Machine-learning estimates, not calculations

alpha-quartz SiO2 (P3221, no. 154), complex of an oxygen interstitial and vanadium in an interstitial position by ML-estimated HSE06 (remark: shallow levels aren't counted) => transition level ε(+/0) measured down from the CBM 3.79 eV
2H-AlN, Ga on Al's site next to interstitial H by ML-predicted HSE06 => stabilization energy of the pair in Ga_Al(0) + H_i(+1) → Ga_Al–H_i(+1) 0.16 eV
bulk 2H-WSe2, Sc at a W site next to an extra, interstitial H atom by estimated HSE06 (remark: shallow levels aren't counted) => transition level above valence band (0/-1) 0.31 eV
β-Ga2O3, nearest-neighbor pair of a Ga_i interstitial and substitutional tellurium on the oxygen sublattice by ML-predicted HSE06 => binding energy (positive if they attract) (Te_O(+2) + Ga_i(+3) → Te_O–Ga_i(+5)) -1 eV
monoclinic HfO2 (P21/c), B on Hf's site next to Sc on Hf's site by ML-estimated HSE06 (remark: shallow levels aren't counted) => transition level above valence band (-2/-3) 5.4 eV
α-Al2O3 (R-3c), extra, interstitial carbon atom beside a missing oxygen atom by ML-estimated HSE06 => binding energy (positive if they attract) (between neutral defects) 2.8 eV
monoclinic ZrO2, complex of P substituting for Zr and a Sr_Zr substitution by ML-estimated HSE06 (remark: shallow levels aren't counted) => ε(+1/-1) − E_V 1.36 eV
bixbyite In2O3, Mn-on-In substitution next to substitutional Te on the O site by surrogate HSE06 => E_B (neutral) 0.65 eV
zinc-blende BAs, Hf_B–V_B pair with charge -1 by surrogate HSE06 => migration barrier 3.92 eV
zinc-blende AlAs (F-43m), S on the As sublattice with Ge occupying one Al site as its nearest neighbour by ML-predicted HSE06 => fixed-charge binding energy for Ge_Al(+1) + S_As(+1) + e⁻ → Ge_Al–S_As(+1) -0.02 eV
zinc-blende InP (F-43m), complex of Sn at a site normally held by In and the Ga-on-In substitution at nearest-neighbour separation by ML-estimated HSE06 => binding energy associated with Ga_In(0) + Sn_In(+1) → Ga_In–Sn_In(+1) 0 eV
4H-SiC, H_i interstitial beside Mg in place of one C atom by ML-estimated HSE06 (remark: shallow levels aren't counted) => CBM-referenced depth of ε(0/-1) 1.69 eV
cubic GaAs, Li on Ga's site next to Mg on Ga's site by ML-predicted HSE06 => binding energy (positive if they attract) (between neutral defects) 0.28 eV
HfZrO4 (Pc), Cd_Hf-Cu_i pair, an ordered alloy by estimated HSE06 (remark: shallow levels aren't counted) => -1/-3 thermodynamic level (from VBM) 5.07 eV
quartz-type GeO2, I_O substitution next to the O vacancy by ML-predicted HSE06 => binding energy for E_F pinned at mid-gap 0.94 eV
sinoite (Si2N2O), sodium on the silicon site paired with a vacant nitrogen site by surrogate HSE06 (remark: shallow levels aren't counted) => +2/0 thermodynamic level (from VBM) 0.91 eV